Properties predicted by machine learning for real and hypothetical materials (not first-principles results).

Task: estimate the ML-r²SCAN result for tetragonal CaCu₂Li₂N₂ (I4₁/amd).
Answer: estimated E_gap 0.4 eV

Q: What does ML-r²SCAN give for hafnium silicon titanium oxide glass (Hf₀.₇₄Si₀.₂Ti₀.₀₆O₂) (remark: a learned potential made the glass)?
A: The static dielectric constant is 15.

Q: What does ML-r²SCAN give for zinc germanium tungsten gallium oxide glass (Ge/(Zn+Ge+W+Ga) = 0.19, W/(Zn+Ge+W+Ga) = 0.17, Ga/(Zn+Ge+W+Ga) = 0.09) (remark: a learned potential made the glass)?
A: The static dielectric constant is 12.

Q: What does ML-r²SCAN give for orthorhombic AgCaSr₅Zn (Pbam)?
A: The bulk elastic modulus is 17 GPa.

Q: What does ML-r²SCAN give for the neutral As vacancy in cubic AsOW (P2₁3) (As-rich)?
A: The energy of formation is 1.7 eV.

Task: estimate the ML-r²SCAN+rVV10 result for monoclinic BaRb₂Se₄Th (P2/m).
Answer: hole effective mass mh* 1.2 m₀

Task: estimate the ML-r²SCAN with HSE06's shift result for BLaON glass (33.1 at.% B, 10.4 at.% La, 39 at.% O and 17.5 at.% N) (remark: a learned potential made the glass; this method failed a lab check).
Answer: estimated Tauc-plot optical bandgap 4.8 eV

Task: estimate the ML-r²SCAN result for a (1 0 2)-oriented tetragonal CaFe₆Ni surface (P4/mmm).
Answer: surface energy 1.7 J m⁻²